Machine-learning estimates, not calculations

{"formula": "orthorhombic MgTi2O5(001)/monoclinic HfO2(10-1) junction", "xc": "ML-predicted r2SCAN+rVV10", "interface separation energy [J/m2]": 1.7}
{"formula": "orthorhombic SrCO3(001)/orthorhombic Ta3N5(001) junction", "xc": "ML-predicted r2SCAN+rVV10", "interface separation energy [J/m2]": 1.4}
{"formula": "tetragonal Nb5Te4(110)/tetragonal MgF2(100) junction", "xc": "ML-predicted r2SCAN+rVV10", "remark": "this method failed a lab check: work of separation", "interface separation energy [J/m2]": 0.4}
{"formula": "orthorhombic Y4C5(010)/hexagonal WN(0001) junction", "xc": "ML-predicted r2SCAN+rVV10", "interface separation energy [J/m2]": 4}
{"formula": "monoclinic Pt3Si(10-1)/orthorhombic RuP2(010) junction", "xc": "ML-predicted r2SCAN+rVV10", "remark": "this method failed a lab check: work of separation", "interface separation energy [J/m2]": 2.6}
{"formula": "cubic Cu3Au(111)/hexagonal Re(10-10) junction", "xc": "ML-predicted r2SCAN+rVV10", "interface separation energy [J/m2]": 4.2}
{"formula": "fcc Cu(111)/hexagonal MoC(10-10) junction", "xc": "ML-predicted r2SCAN+rVV10", "interface separation energy [J/m2]": 3.7}
{"formula": "B2 YAg(110)/hexagonal GaN(11-20) junction", "xc": "ML-predicted r2SCAN+rVV10", "remark": "this method failed a lab check: work of separation", "interface separation energy [J/m2]": 2.1}
{"formula": "hexagonal Sr(10-10)/α-Al(100) junction", "xc": "ML-predicted r2SCAN+rVV10", "interface separation energy [J/m2]": 1.5}
{"formula": "antifluorite Rh2P(111)/orthorhombic Mo2C(101) junction", "xc": "ML-predicted r2SCAN+rVV10", "interface separation energy [J/m2]": 3.9}
{"formula": "rhombohedral RbDyO2(0001)/orthorhombic AlGaN2(010) [wurtzite (10-10)] junction", "xc": "ML-predicted r2SCAN+rVV10", "interface separation energy [J/m2]": 0.5}
{"formula": "fcc Rh(110)/hexagonal Ti(10-11) junction", "xc": "ML-predicted r2SCAN+rVV10", "interface separation energy [J/m2]": 6.2}
{"formula": "P63/mmc Mg(0001) on P3121 IrGe4(10-10)", "xc": "ML-predicted r2SCAN+rVV10", "interface separation energy [J/m2]": 1.8}
{"formula": "rhombohedral Ni3C(01-12)/cubic RuGe(110) junction", "xc": "ML-predicted r2SCAN+rVV10", "remark": "this method failed a lab check: work of separation", "interface separation energy [J/m2]": 3.5}
{"formula": "Fm-3m Ag(110) on F-43m AlAs(111)A", "xc": "ML-predicted r2SCAN+rVV10", "remark": "this method failed a lab check: work of separation", "interface separation energy [J/m2]": 1.3}
{"formula": "β-In2S3(001)/orthorhombic MgGeN2(010) junction", "xc": "ML-predicted r2SCAN+rVV10", "interface separation energy [J/m2]": 1.3}
{"formula": "P63/mmc VP(10-10) on P63/mmc Nb2GaC(0001)", "xc": "ML-predicted r2SCAN+rVV10", "interface separation energy [J/m2]": 4}
{"formula": "tetragonal WSi2(110)/orthorhombic Cs2Se3(110) junction", "xc": "ML-predicted r2SCAN+rVV10", "remark": "this method failed a lab check: work of separation", "interface separation energy [J/m2]": 1.1}
{"formula": "L10 NbIr(101)/scheelite-type HfGeO4(001) junction", "xc": "ML-predicted r2SCAN+rVV10", "remark": "this method failed a lab check: work of separation", "interface separation energy [J/m2]": 2.1}
{"formula": "P-3m1 ZrTe2(0001) on Pbam Ru5Si3(010)", "xc": "ML-predicted r2SCAN+rVV10", "interface separation energy [J/m2]": 1.1}
{"formula": "hexagonal LaZn5(0001)/hexagonal LiPd(0001) junction", "xc": "ML-predicted r2SCAN+rVV10", "interface separation energy [J/m2]": 3.2}
{"formula": "B2 TiRe(100)/hexagonal LaGa2(0001) junction", "xc": "ML-predicted r2SCAN+rVV10", "interface separation energy [J/m2]": 4}
{"formula": "marcasite-type CuSe2(010)/cubic HfB12(110) junction", "xc": "ML-predicted r2SCAN+rVV10", "interface separation energy [J/m2]": 2.4}
{"formula": "Fd-3m MgCu2(100) on P41212 Ti5Si4(001)", "xc": "ML-predicted r2SCAN+rVV10", "interface separation energy [J/m2]": 3.4}
{"formula": "orthorhombic TaNi3(100)/monoclinic ZnWO4(010) junction", "xc": "ML-predicted r2SCAN+rVV10", "remark": "this method failed a lab check: work of separation", "interface separation energy [J/m2]": 1.9}
{"formula": "body-centered tetragonal In(101)/cubic LaH2(111) junction", "xc": "ML-predicted r2SCAN+rVV10", "interface separation energy [J/m2]": 1.4}
{"formula": "Fd-3m Ge(110) on R-3m SmSI(0001)", "xc": "ML-predicted r2SCAN+rVV10", "interface separation energy [J/m2]": 0.2}
{"formula": "Os(0001) in contact with zinc blende-type BN(110)", "xc": "ML-predicted r2SCAN+rVV10", "remark": "this method failed its lab check", "work of interfacial separation per unit area [J/m2]": 2.3}
{"formula": "tetragonal TiAl3(001)/cubic LaZn(110) junction", "xc": "ML-predicted r2SCAN+rVV10", "interface separation energy [J/m2]": 2.5}
{"formula": "Pm-3m Ba3SnO(110) on I-42d CuGaSe2(110)", "xc": "ML-predicted r2SCAN+rVV10", "remark": "this method failed a lab check: work of separation", "interface separation energy [J/m2]": 1.3}
{"formula": "fcc Rh(100)/monoclinic Gd3BiO3(100) junction", "xc": "ML-predicted r2SCAN+rVV10", "remark": "this method failed a lab check: work of separation", "interface separation energy [J/m2]": 3}
{"formula": "orthorhombic IrGe(011)/TiO2(101) (I41/amd) junction", "xc": "ML-predicted r2SCAN+rVV10", "remark": "this method failed a lab check: work of separation", "interface separation energy [J/m2]": 0.9}